Calculated results with some random noise added

When Hf at a site normally held by Si adjacent to the Al_Si substitutional defect in β-Si3N4 (space group P63/m) is calculated with approximate HSE06 (remark: some electrons of Al_Si–Hf_Si(-2) may be the host's own), the binding energy (positive if they attract) (Al_Si(-1) + Hf_Si(-1) → Al_Si–Hf_Si(-2)) is -0.14 eV. We ran approximate HSE06 on a vacant Al site beside F on the O site in α-Al2O3 (remark: the host may rearrange around F_O–v_Al(+1); v_Al can rearrange into a lower defect) and found that its energy gain upon F_O(+1) + v_Al(0) → F_O–v_Al(+1) is 1.46 eV. We ran approximate HSE06 on the In_Hf-Cu_i complex in monoclinic HfO2 and found that its binding energy (positive if they attract) (Fermi level at mid-gap) is 0.08 eV. When Mg at a site normally held by Ga paired with Cu occupying one Ga site at nearest-neighbour distance in zinc-blende GaAs (space group F-43m) is calculated with approximate HSE06, the binding energy of the neutral pair is -0.25 eV.